ML-r2SCAN with HSE06 band edges predicts that a RhSn/GaN (10-10) Schottky contact (remark: this method failed a lab check) has a hole Schottky barrier of 1.87 eV.

ML-r2SCAN with HSE06 band edges predicts that a Fe2P/Ga2AsP (110) Schottky contact (remark: this method failed a lab check) has a hole Schottky barrier of 0.86 eV.